Surrogate-model predictions

Crystal; Space group; Case; Theory; Remark; Result
α-Al2O3; -; Mo_Al substitutional defect with a single F atom replacing O as its nearest neighbour; estimated HSE06; shallow levels aren't counted; distance of the +2/+1 level below the conduction band 4.32 eV
YOF; R-3m; Mn migration by the interstitial mechanism, rhombohedral, charge +1; ML-r2SCAN; -; migration energy 1.99 eV
SiC; -; La_i in charge state +1, 4H; ML-predicted r2SCAN; -; migration enthalpy 1.87 eV
rutile SnO2; P42/mnm; Ti replacing a Sn atom beside As replacing a Sn atom; estimated HSE06; shallow levels aren't counted; position of the +1/-1 level above the VBM 2.77 eV
zinc-blende GaAs; F-43m; La in place of one Ga atom paired with Si at a Ga site; ML-predicted HSE06; -; binding energy at E_F = the conduction band's bottom 0.13 eV
alpha-quartz SiO2; -; N substituting for O directly beside the Li_Si substitutional defect; estimated HSE06; -; energy gain upon Li_Si(-2) + N_O(0) → Li_Si–N_O(-2) 1.39 eV
β-Si3N4; -; C_N-Li_i pair; surrogate HSE06; -; equilibrium binding energy at the valence band's top -0.67 eV
wurtzite ZnO; -; Ag on the Zn sublattice and the C_Zn substitutional defect on neighbouring sites; ML-estimated HSE06; -; binding energy associated with Ag_Zn(0) + C_Zn(+2) → Ag_Zn–C_Zn(+2) 0.81 eV
HfO2; Pca21; Y migration by the vacancy mechanism, polar orthorhombic, on Hf's site, paired with a vacancy of Hf, charge -5; ML-r2SCAN; -; migration barrier 2.89 eV
wurtzite AlN; P63mc; Br on N's site next to a vacancy of Al; ML-predicted HSE06; -; binding energy for Br_N(+2) + v_Al(-1) → Br_N–v_Al(+1) 3.89 eV
monoclinic ZrO2; -; nearest-neighbor pair of interstitial K and a Cl atom at an interstitial site; estimated HSE06; -; charge-conserving binding energy for Cl_i(0) + K_i(+1) → Cl_i–K_i(+1) 0.25 eV
bcc Nb; -; N_Nb bound to a nearest-neighbour Nb vacancy; surrogate r2SCAN; -; migration barrier 1.29 eV
GeO2; P42/mnm; migration of interstitial Sb, rutile, charge +1; surrogate HSE06; -; rate-limiting migration barrier 0.97 eV
Y3Al5O12; -; +2 state of Ca atom at an interstitial site, garnet; ML-estimated r2SCAN; -; migration barrier 0.82 eV
bixbyite In2O3; -; Al on In's site next to interstitial H; ML-predicted HSE06; -; pair binding energy (Al_In(0) + H_i(+1) → Al_In–H_i(+1)) 0.23 eV
C; Fd-3m; substitutional titanium on the carbon sublattice beside nitrogen substituting for carbon; estimated HSE06; shallow levels aren't counted; thermodynamic +1/0 level above the valence band 3.15 eV
In0.5Ga0.5As, with In and Ga in alternate (001) planes (the real alloy is mostly random); -; Re_In substitution next to a Sn_In substitution; surrogate HSE06; -; binding energy in the neutral charge state 0 eV
zinc-blende CdTe; F-43m; Br_Te-Ca_Cd complex; surrogate HSE06; -; binding energy (positive if they attract) (Br_Te(+1) + Ca_Cd(0) → Br_Te–Ca_Cd(+1)) 0.28 eV
HfZrO4; Pc; Na on Hf's site next to Ta on Hf's site, an ordered alloy; estimated HSE06; shallow levels aren't counted; (-4/-6) level measured from the valence band maximum 5.51 eV
zinc-blende SiGe; -; nearest-neighbour configuration of the B_Si substitutional defect and one Se atom in place of a host Si atom, an ordered alloy; ML-predicted HSE06; -; binding energy (positive if they attract) (B_Si(-1) + Se_Si(+2) → B_Si–Se_Si(+1)) 0.54 eV
sinoite (Si2N2O); -; nearest-neighbor pair of a Sc_Si substitution and F substituting for O; ML-HSE06; -; fixed-charge binding energy (q = +1) 1.16 eV
wurtzite GaN; -; interstitial Ag atoms carrying total charge +1; surrogate r2SCAN; -; energy barrier for diffusion (excluding formation) 0.86 eV
bulk 2H-MoS2; -; N at a S site beside Ag in place of one Mo atom; ML-predicted HSE06; -; binding energy (positive if they attract) (Ag_Mo(0) + N_S(-1) → Ag_Mo–N_S(-1)) 0.39 eV
bulk 2H-WS2; -; first-neighbour pair formed by the S vacancy and the La_W substitutional defect; estimated HSE06; shallow levels aren't counted; ε(0/-1) referenced to the valence band edge 0.66 eV